Formula  Space group  Case  Functional  Remark  Result
AlTl/amorphous ZrO2  -  -  ML-r²SCAN  a learned potential made the glass; this method failed a lab check  Φm,eff 3.65 eV
La4RuAg2  C2/m  (100) facet  ML-r²SCAN  -  surface energy per unit area 0.66 J m-2
Sr6HoSc(GaO3)6  R-3  -  ML-r²SCAN  without LO-TO splitting  highest Γ-point phonon frequency 801 cm-1
amorphous Co82B11Nb3Ta4  -  -  ML-r²SCAN  a learned potential made the glass  formation energy 0.06 eV/atom
Ce(111) bonded to Nb2O5(110)  -  -  ML-r2SCAN+rVV10 with HSE06 band edges  -  n-type barrier height 0.32 eV
B25Fe69W6 glass  -  -  ML-r²SCAN  a learned potential made the glass; the modulus is about 15% above a fully relaxed glass's  elastic modulus 193 GPa
Zn2SnS4  I-4  at 300 kelvin  ML-r²SCAN  -  isotopically pure lattice thermal conductivity 10.1 W/(m K)
amorphous Ba62Al24N14 oxide  -  -  ML-r2SCAN+rVV10  a learned potential made the glass  elastic modulus 47.8 GPa